Machine-learning estimates, not calculations

Within ML-estimated hybrid DFT (HSE06), the Mn_{Si}-C_{i} associate in diamond cubic Si (remark: shallow levels aren't counted) is found to have an ε(-/0) − Ev of 0.84 eV. Within ML-hybrid DFT (HSE06), the Te_{N}-Mn_{i} associate in hexagonal GaN (remark: shallow levels aren't counted) is found to have an ε(2+/3+) − Ev of 0.99 eV. Within ML-hybrid DFT (HSE06), As on N's site next to Ti on Al's site in wurtzite AlN (P63mc) (remark: shallow levels aren't counted) is found to have an ε(+/2+) − Ev of 0.54 eV. Within ML-hybrid DFT (HSE06), Fe on Hf's site next to N on O's site in monoclinic HfO2 (P21/c) (remark: shallow levels aren't counted) is found to have an ε(-/+) − Ev of 2.25 eV. The Cd_{In}-Ga_{P} associate in cubic InP (F-43m) was studied in ML-predicted hybrid DFT (HSE06) (remark: shallow levels aren't counted), where its ε(2-/-) − Ev equals 1.26 eV. Within ML-predicted hybrid DFT (HSE06), the F_{O}-K_{i} associate in alpha-quartz SiO2 (remark: shallow levels aren't counted) is found to have an ε(2-/0) − Ev of 7.47 eV. Within ML-estimated hybrid DFT (HSE06), Fe on Al's site next to Ti on Al's site in alpha-Al2O3 (R-3c) (remark: shallow levels aren't counted) is found to have an ε(-/0) − Ev of 4.55 eV. Within ML-predicted hybrid DFT (HSE06), a defect pair of potassium at an interstitial site and vanadium at an interstitial site in β-Si3N4 (remark: shallow levels aren't counted) is found to have an ε(-/0) − Ev of 4.79 eV.